Surrogate-model predictions

compound	symmetry	system	theory	remark	result
BN	F-43m	C_N-Ti_B complex	ML-predicted HSE06	shallow levels aren't counted	0/-1 level relative to the VBM 5.06 eV
α-quartz SiO2	-	Si vacancy beside a B_Si substitution	surrogate HSE06	shallow levels aren't counted	E(+1/0) − E_VBM 0.7 eV
litharge-type SnO	-	Ti on the Sn site paired with a Sn vacancy	ML-HSE06	shallow levels aren't counted	-1/-2 charge-state transition energy above the VBM 0.16 eV
SiGe, ordered as zinc blende (the real alloy is random)	-	Se on Si's site next to Sn on Ge's site	ML-predicted HSE06	shallow levels aren't counted	(+1/0) level measured from the valence band maximum 0.72 eV
silicon	-	complex of a Pt_Si substitution and a Si interstitial	surrogate HSE06	shallow levels aren't counted	+2/+1 thermodynamic level (from VBM) 0.23 eV
zinc-blende GaP	-	one Li atom in an interstitial position and one S atom in place of a host P atom on neighbouring sites	surrogate HSE06	shallow levels aren't counted	transition level above valence band (+2/0) 2.05 eV
4H-SiC	-	complex of substitutional Ag on the C sublattice and a Si vacancy	ML-HSE06	shallow levels aren't counted	transition level above valence band (+1/0) 1.12 eV
tetragonal SrTiO3	I4/mcm	Mn occupying one Sr site paired with one W atom in place of a host Sr atom at nearest-neighbour distance	ML-predicted HSE06	shallow levels aren't counted	+1/0 ionization level above the VBM 2.95 eV
diamond	-	Ga replacing a C atom beside a B_C substitution	ML-predicted HSE06	shallow levels aren't counted	thermodynamic -1/-2 level above the valence band 3.95 eV
rutile GeO2	-	interstitial Co next to interstitial F	ML-estimated HSE06	shallow levels aren't counted	position of the +2/+1 level above the VBM 0.88 eV
bixbyite In2O3	-	S on O's site next to interstitial N	ML-HSE06	shallow levels aren't counted	+3/+1 charge-state transition energy above the VBM 1.54 eV
beta-Si3N4	-	C on Si's site next to interstitial Na	surrogate HSE06	shallow levels aren't counted	+1/0 level, VBM-referenced 3.05 eV
HfZrO4	Pc	F_O-Li_Zr complex, an ordered alloy	ML-predicted HSE06	shallow levels aren't counted	transition level for 0/-2 relative to the VBM 1.47 eV
orthorhombic Si2N2O	-	I on N's site next to S on N's site	ML-estimated HSE06	shallow levels aren't counted	ε(+1/-1) above the valence band maximum 4.83 eV
wurtzite GaN	P63mc	one Sr atom in place of a host Ga atom as a nearest neighbour of B occupying one Ga site	ML-predicted HSE06	shallow levels aren't counted	thermodynamic +1/0 level above the valence band 0.3 eV
monoclinic ZrO2	-	In_Zr-P_Zr pair	ML-HSE06	shallow levels aren't counted	ε(-2/-4) − E_V 5.06 eV
β-Ga2O3	-	N_O substitutional defect paired with an extra C atom between lattice sites at nearest-neighbour distance	ML-HSE06	shallow levels aren't counted	0/-1 level, VBM-referenced 3.95 eV
monoclinic HfO2	P21/c	boron replacing a hafnium atom next to a S_O substitution	ML-HSE06	shallow levels aren't counted	ε(+7/+5) referenced to the valence band edge 0.68 eV
rhombohedral LaAlO3	-	Zr at a site normally held by Al in the first coordination shell of substitutional Fe on the La site	estimated HSE06	shallow levels aren't counted	position of the +3/+2 level above the VBM 0.08 eV
θ-Al2O3	-	nearest-neighbour configuration of the F_O substitutional defect and one Ca atom in place of a host Al atom	ML-HSE06	shallow levels aren't counted	transition level for 0/-2 relative to the VBM 6.39 eV
wurtzite ZnO	-	Sn_Zn substitutional defect paired with As substituting for O at nearest-neighbour distance	ML-estimated HSE06	shallow levels aren't counted	transition level above valence band (+2/+1) 0.45 eV
MgO	Fm-3m	Cu on the Mg sublattice in the first coordination shell of one Li atom in place of a host Mg atom	estimated HSE06	shallow levels aren't counted	E(+1/0) − E_VBM 0.17 eV
cubic Y2O3	Ia-3	complex of substitutional Al on the Y sublattice and a Sn atom occupying an Y site	ML-predicted HSE06	shallow levels aren't counted	ε(-2/-3) above the valence band maximum 5.36 eV
zircon, ZrSiO4	-	one Mo atom in place of a host Si atom in the first coordination shell of one Cu atom in an interstitial position	ML-predicted HSE06	shallow levels aren't counted	transition level above valence band (+1/0) 4.94 eV
crystalline InGaZnO4, with Ga and Zn ordered in rows	-	Al_Zn-Zn_In complex	ML-HSE06	shallow levels aren't counted	thermodynamic charge transition level (+1/0) from the valence band 0.33 eV
zinc-blende BAs	-	complex of C at an interstitial site and interstitial Mn at nearest-neighbour separation	ML-estimated HSE06	shallow levels aren't counted	thermodynamic +1/0 level above the valence band 1.38 eV
ceria (CeO2)	Fm-3m	arsenic substituting for oxygen next to a Ga_O substitution	ML-predicted HSE06	shallow levels aren't counted	+8/+6 thermodynamic level (from VBM) 0.99 eV
rutile TiO2	-	substitutional Ta on the Ti sublattice beside a Na atom occupying a Ti site	ML-estimated HSE06	shallow levels aren't counted	transition level above valence band (0/-2) 0.77 eV
wurtzite BeO	-	interstitial Li atom next to interstitial Cl	ML-estimated HSE06	shallow levels aren't counted	0/-2 ionization level above the VBM 8.27 eV
zinc-blende GaAs	-	Mo atom occupying a Ga site beside Cu on the Ga site	ML-predicted HSE06	shallow levels aren't counted	position of the 0/-1 level above the VBM 0.65 eV
zinc-blende ZnSe	F-43m	Fe on Zn's site next to Li on Zn's site	estimated HSE06	shallow levels aren't counted	+1/0 level, VBM-referenced 0.01 eV
bulk 2H-WSe2	-	nearest-neighbor pair of S at a Se site and an In_W substitution	ML-estimated HSE06	shallow levels aren't counted	ε(-1/-2) above the valence band maximum 0.62 eV